Read every value below as a machine-learned estimate of what the stated method would give, not as a calculation or measurement. Some random noise has been added.

If you need the relaxed film-substrate work of separation for an overlayer of Au(111) on TiSi₂(001) (C49 type) with 8.4 atoms of chlorine per square nanometre at the buried interface (remark: this method has passed no lab check, and failed one on pairs that react), ML-r2SCAN+rVV10 gives 0.2 J/m2.
What does ML-r2SCAN meta-GGA give for the relaxed work of separation of RuAl(110)/Hf-terminated orthorhombic perovskite-type SrHfO₃(101) with 4.5 hydrogen atoms per square nanometre between film and substrate (remark: not checked against measurements)? 1.1 J/m2.
Result for the K(110)/FeB-type TiSi(001) interface after the addition of 9.9e14 silicon atoms per square centimetre (remark: this method has passed no lab check, and failed one on pairs that react), ML-r2SCAN+rVV10 level, relaxed adhesion energy (work per area to split the interface, minimized over which surface keeps the impurity): 1.4 J/m2.
Turning to the Sb(0001)/TaN-terminated ε-Fe2N-type Ta₂N(1̄21̄1) interface after the addition of 2.9 phosphorus atoms per square nanometre (remark: not checked against measurements), the ML-r2SCAN meta-GGA relaxed separation work amounts to about 0.8 J/m2.
In ML-r2SCAN+rVV10, the relaxed adhesion energy (work per area to split the interface, minimized over which surface keeps the impurity) associated with a layer of Nb(110) on a substrate of fluorite-type BaF₂(110) with sulfur at a coverage of 1/3 ML sandwiched between them (remark: this method failed a lab check: a work of adhesion's change between two substrates) is 0.5 J/m2.
With the ML-r2SCAN+rVV10 functional, the work of separation (relaxed separated slabs minus the joined interface, per unit area, with the impurity on its preferred side) for the Au(111)/C40-type TaSi₂(112̄1) interface with chromium at a coverage of 3/4 ML (remark: this method has passed no lab check, and failed one on pairs that react) works out to about 3.33 J/m2.
As for Au(111)/monoclinic tungsten trioxide-type WO₃(001) with boron at an areal density of 12.0 nm^-2 between film and substrate (remark: not checked against measurements), the relaxed work of separation (cost per unit area of detaching the film, with the impurity on the more favourable face) with ML-r2SCAN meta-GGA comes out at 0.5 J/m2.
The ML-r2SCAN+rVV10 relaxed separation energy per unit area for K(110) on rhombohedral perovskite-type LaAlO₃(112̄0) with magnesium at an areal density of 4.9 nm^-2 between them (remark: this method failed a lab check: a work of adhesion's change between two substrates) is 0.48 J/m2.
